gold germanide Au3Ge2 (space group No. 2) by ML-DFT (r2SCAN) -> Debye temperature θD 150 K
neodymium lanthanum oxide NdLaO3 (space group No. 62) by ML-DFT (r2SCAN) -> Debye temperature θD 365 K
CsPb(CO3)F (space group No. 187) by ML-DFT (r2SCAN) -> Debye temperature θD 240 K
copper gallium nitride CuGa35N36 (space group No. 156) by ML-DFT (r2SCAN) -> Debye temperature θD 614 K
intermetallic Ca8SnBi2 (space group No. 12) by ML-DFT (r2SCAN) -> Debye temperature θD 216 K
yttrium indium germanide Y2In3Ge2 (space group No. 12) by ML-DFT (r2SCAN) -> Debye temperature θD 280 K
intermetallic TiNi9Al2 (space group No. 123) by ML-DFT (r2SCAN) -> Debye temperature θD 544 K
C8H2Cu2N12O (space group No. 15) by ML-r2SCAN+rVV10 -> Debye temperature θD 325 K
CaRhPdIn (space group Fmm2) by ML-DFT (r2SCAN) -> Debye temperature θD 261 K
Sr2Mg4Zr12Sc18Ir25 (space group No. 12) by ML-DFT (r2SCAN) -> Debye temperature θD 274 K
Cu2AsO5 (space group No. 63) by ML-DFT (r2SCAN) -> Debye temperature θD 493 K
CaRh3Si2 (space group Imma) by ML-DFT (r2SCAN) -> Debye temperature θD 468 K
La3Mg4Ga2Ni12Pd3 (space group C2) by ML-DFT (r2SCAN) -> Debye temperature θD 327 K
intermetallic Sr6V2Zn3Ga (space group No. 26) by ML-DFT (r2SCAN) -> Debye temperature θD 203 K
CoGa4Bi (space group P4/mmm) by ML-DFT (r2SCAN) -> Debye temperature θD 215 K
Al3CdSi6H12C6S3 (space group No. 2) by ML-r2SCAN+rVV10 -> Debye temperature θD 359 K